Estimated by a model fitted to DFT

wurtzite AlN, Cr interstitial and the Sc-on-Al substitution side by side
functional: ML-estimated HSE06
binding energy (positive if they attract) (between neutral defects): 0.58 eV

molybdenite (MoS2) (P63/mmc), first-neighbour pair formed by a single Li interstitial and the Zr_Mo substitutional defect
functional: estimated HSE06
binding energy (positive if they attract) (Fermi level at mid-gap): 0.82 eV

monoclinic ZrO2, first-neighbour pair formed by the F interstitial and the Zr-on-O substitution
functional: ML-predicted HSE06
remark: shallow levels aren't counted
+3/+1 transition level relative to the CBM (downward): 1.97 eV

HfZrO4 (Pc), Ag-on-Zr substitution in the first coordination shell of one Br atom in place of a host O atom, an ordered alloy
functional: surrogate HSE06
remark: shallow levels aren't counted
position of the +2/0 level above the VBM: 1.01 eV

α-quartz SiO2 (P3221), N_i interstitial beside Y at a Si site
functional: surrogate HSE06
fixed-charge binding energy (q = 0): 2.21 eV

monoclinic HfO2, nearest-neighbor pair of a Mn_i interstitial and substitutional Sr on the Hf sublattice
functional: ML-HSE06
Fermi-level-dependent binding energy at the host's own trapped hole's level: -0.19 eV

diamond cubic Si, nearest-neighbour pair of one H atom in an interstitial position and the Fe-on-Si substitution
functional: ML-HSE06
remark: shallow levels aren't counted
transition level for 0/-1 relative to the VBM: 0.77 eV

bixbyite Sc2O3, Pd_int, q = +3
functional: surrogate r2SCAN
energy barrier for diffusion (excluding formation): 1.88 eV

anatase (TiO2), nearest-neighbor pair of a missing titanium atom and an indium atom occupying a titanium site
functional: surrogate HSE06
binding energy with pair and constituents neutral: 0.55 eV

C (Fd-3m), Sn_C-F_i pair
functional: estimated HSE06
remark: shallow levels aren't counted
thermodynamic charge transition level (0/-1) from the valence band: 1 eV

zinc-blende AlAs, Ca_Al-Mg_Al pair
functional: ML-predicted HSE06
remark: shallow levels aren't counted
distance of the -1/-2 level below the conduction band: 1.39 eV

cubic BN, vacancy-mediated Cd_B (V_B partner) in charge state -4
functional: ML-predicted r2SCAN
migration barrier: 3.38 eV

zinc-blende ZnSe, single I atom replacing Se in the first coordination shell of Re occupying one Zn site
functional: surrogate HSE06
binding energy at E_F = the conduction band's bottom: 0.74 eV

ZB GaAs, interstitial Co next to interstitial O
functional: estimated HSE06
complex binding energy, Co_i(+1) + O_i(0) → Co_i–O_i(+1): 0.27 eV

rutile SnO2, aluminum replacing a tin atom paired with lanthanum substituting for tin
functional: estimated HSE06
remark: shallow levels aren't counted
-1/-2 level relative to the VBM: 1.65 eV

rhombohedral LaAlO3 (R-3c), Y on Al's site next to interstitial H
functional: surrogate HSE06
binding energy (positive if they attract) (Y_Al(0) + H_i(+1) → Y_Al–H_i(+1)): 0.18 eV

monoclinic Ga2O3, Mg_Ga-Na_Ga pair
functional: surrogate HSE06
remark: shallow levels aren't counted
depth of the -2/-3 level below the CBM: 2.1 eV

wurtzite ZnO, Cu on Zn's site next to interstitial Na
functional: surrogate HSE06
binding energy for E_F pinned at mid-gap: 0.18 eV

4H-SiC, substitutional Ag on the C sublattice next to a Cl_C substitution
functional: surrogate HSE06
remark: shallow levels aren't counted
transition level for 0/-1 relative to the VBM: 2.71 eV

zinc-blende BAs, diffusing Si interstitials [+2]
functional: surrogate HSE06
migration barrier: 1.54 eV

quartz-type GeO2, vacancy of O next to interstitial Cr
functional: ML-HSE06
binding energy (positive if they attract) (between neutral defects): 0.81 eV

LiTaO3, interstitial Bi carrying total charge +1, rhombohedral
functional: estimated r2SCAN
long-range migration barrier: 1.35 eV

wurtzite GaN, single Br atom replacing N and a vacant N site side by side
functional: ML-HSE06
binding energy associated with Br_N(+2) + v_N(+1) → Br_N–v_N(+3): -0.4 eV

sinoite (Si2N2O), O_N-Te_N complex
functional: estimated HSE06
pair binding energy (O_N(-1) + Te_N(-1) → O_N–Te_N(-2)): 1 eV